Machine-learning estimates for materials that may not exist (not first-principles results)

ML-r2SCAN+rVV10 gives the (110) surface of KYb(BH4)4 (space group C2/c) an E_surf of 0.15 J m⁻².

ML-HSE06 predicts that Ga2MnC2 (space group No. 187) has a formation enthalpy of 0.16 eV atom⁻¹.

ML-r2SCAN+rVV10 with HSE06 band edges gives the ScAlN2(010) [wurtzite (10-10)]/TaON(100) heterojunction a VBO (ScAlN2 − TaON) of 1.23 eV.

an ML model of the study of adsorption in HSE06 (starting from r2SCAN's structures) gives the (001) Sn4Ag4Ba3 surface (space group No. 71) an energy of adsorption of CO from the Heyd–Scuseria–Ernzerhof (HSE06) functional of -0.55 eV.

ML-r²SCAN gives the (110) monoclinic perovskite ScBiO3 surface (from the bulk band edges) an E_vac − E_VBM of 5.49 eV.

ML-r²SCAN gives the Ti2Pd3–N-terminated diamond(001) interface a specific interface energy γi of 1.94 J m⁻².

ML-r2SCAN+rVV10 with HSE06 band edges predicts that Mo(110) on top of GaF3(01-12) (remark: this method failed a lab check) has an n-type SBH of 1.60 eV.

ML-r2SCAN+rVV10 predicts that the (11-23) Ga2Cs3As2 surface (space group No. 166) has an E_vac − EF of 2.15 eV.

ML-r2SCAN+rVV10 predicts that In4(P2S6)3 (space group P21/c) has a lattice contribution to the thermal conductivity at 300 K (directional average, single isotope per element, r2SCAN + BTE) of 2.05 W m-1 K-1.

ML-PBEsol with spin–orbit coupling gives Co14IrPt (space group P4/mmm) a resistivity ρ at 300 K of 8.8 μΩ-cm.

ML-r²SCAN gives PtPd9Bi6Zn (space group No. 225) a plasma energy ħω_p of 4.25 eV.

ML-r2SCAN+rVV10 predicts that amorphous Ga15Ag5Te41Se39 (remark: a learned potential made the glass) has a ρ of 5.38 g/cm3.

ML-r²SCAN predicts that Ba4Sr2B9Ir9O18 (space group No. 164) has a modulus of elasticity in shear of 58 GPa.

ML-r2SCAN+rVV10 predicts that the (211) Pd2Sc surface (space group No. 139) has an E_vac − EF of 3.90 eV.

ML-r2SCAN+rVV10 gives amorphous As4Te36Se60 (remark: a learned potential made the glass) a ρ of 4.91 g/cm3.

ML-r²SCAN predicts that SeO3 (space group No. 62) (T/K = 300) has an isotopically pure lattice thermal conductivity of 10.1 W m-1 K-1.